## P7Pt9Rh3 in P-3m1, Pt and Rh on each other's sites, charge: 0
ML-DFT (r2SCAN) results
formation energy of a pair of neighbouring anti-site defects: 0.46 eV

## ZnAlO(BO3) in Pnma, (210) surface
ML-DFT (r2SCAN) results
IP: 6.61 eV

## monolayer WSSe (S side down) on Ir(111)
ML-r²SCAN+rVV10 results
unrelaxed work of adhesion: 1.19 J m-2

## Cd<sub>3</sub>Bi<sub>2</sub>S<sub>6</sub> in P3m1
ML-r²SCAN+rVV10 results
bulk modulus B: 50.4 GPa

## La2Ce2Si2O in Cm
ML-DFT (r2SCAN) results
E<sub>form</sub>: -1.36 eV per atom

## CuScO<sub>2</sub>(11-20)/AlN(11-20)
ML-r²SCAN+rVV10 results
remark: this method failed a lab check
interfacial work of separation: 1.90 J m-2

## Bi impurity in Pd at T = 650 K
ML-DFT (r2SCAN) results
Gibbs free energy of grain boundary segregation: -0.40 eV

## Al(111) deposited on ZnAl<sub>2</sub>O<sub>4</sub>(001) (spinel structure)
ML-r²SCAN+rVV10 with HSE06 band edges results
barrier height Φ<sub>Bn</sub>: 1.74 eV

## P63mc BeO(10-10) on Pca21 ZrO2(100)
ML-r²SCAN+rVV10 with HSE06 band edges results
band offset VBM(film) − VBM(substrate): 0.04 eV

## C<sub>14</sub>H<sub>19</sub>Ti<sub>3</sub>O<sub>3</sub> in P-1
ML-r²SCAN+rVV10 results
electron effective mass m*: 15.4 m_e

## LaPt<sub>2</sub>B in P6<sub>2</sub>22
ML-DFT (r2SCAN) results
direction-averaged coefficient of linear thermal expansion (CLTE) at 300 K: 8.7 ppm/K

## PdBi<sub>2</sub> in contact with AlGaN<sub>2</sub>(0001)
ML-r²SCAN with HSE06 band edges results
remark: this method failed a lab check
barrier height Φ<sub>Bn</sub>: 1.47 eV